# Estimates from a network trained on simulations (not calculations)

ML-r2SCAN meta-GGA run on PbSn on top of a-Al2O3 (remark: a learned potential made the glass; this method failed a lab check) finished: EWF = 4.20 eV